formula  symmetry  system  method  remark  result
DyRuSi  Pnma  -  ML-r²SCAN  4f levels left out  estimated band-gap energy 0.0 eV
PtCu  P-6m2  (11-21) facet  ML-r²SCAN  -  work function Φ 5.1 eV